ML-r2SCAN+rVV10 gives amorphous Al64La23Ti13 oxide (remark: a learned potential made the glass) a formation energy per atom (E_form) of -3.39 eV per atom.

ML-r²SCAN predicts that the (101) surface of In(OH)F2 (space group Pnma) has a valence band maximum below the vacuum level of 8.35 eV.

ML-r2SCAN+rVV10 with HSE06 band edges gives the Pt3Sn(111)–1L-PtTe2 interface (remark: this method failed a lab check) a barrier height ΦBn of 0.86 eV.

ML-HSE06 predicts that Ba2InSnS5 (space group Cmc2_1) has a predicted bandgap energy of 0.00 eV.